# Learned estimates of DFT results (not simulated directly)

Li3Co3Mo6O16 (space group P21) / ML-r2SCAN+U / μ_0M_s: 0.002 T
In₆GeMo₆O₁₈ (space group No. 148) / ML-r²SCAN / μ_0M_s: 0.004 T
lutetium chromium titanium oxide (LuCr₂TiO₆) (space group No. 2) / ML-r2SCAN+U / μ_0M_s: 0.070 T
intermetallic Mo₆OsPt (space group No. 200) / ML-r²SCAN / μ_0M_s: 0.035 T
LiInNi2SiAu (space group P4/nmm) / ML-r²SCAN / μ_0M_s: 0.021 T
Ta3Co20B6 (space group Fm-3m) / ML-r²SCAN / μ_0M_s: 0.848 T
Sr2La4Ni3N6 (space group P-3m1) / ML-r²SCAN / μ_0M_s: 0.020 T
Nb₆Al₇NiBi₂Rh (space group No. 11) / ML-r²SCAN / μ_0M_s: 0.015 T
KCdMoCl6 (space group P1) / ML-r2SCAN+U+rVV10 / μ_0M_s: 0.127 T
gadolinium palladium oxide (Gd₂PdO₅) (space group No. 87) / ML-r²SCAN / μ_0M_s: 0.006 T
ZnCrF8 (space group I4/m) / ML-r2SCAN+U+rVV10 / μ_0M_s: 0.024 T
manganese nickel rhodium oxide (Mn₉Ni₆Rh₁₀O₃₅) (space group No. 4) / ML-r2SCAN+U / μ_0M_s: 0.341 T
gold vanadium oxide (Au₁₁V₆O₂₆) (space group No. 2) / ML-r2SCAN+U / μ_0M_s: 0.011 T
Mo2GeN (space group P63/mmc) / ML-r²SCAN / μ_0M_s: 0.026 T
intermetallic FeLi₂Al₄ (space group No. 71) / ML-r²SCAN / μ_0M_s: 0.000 T
EuCo₁₁SiO₄(PO₄)₃ (space group No. 8) / ML-r²SCAN / μ_0M_s: 0.134 T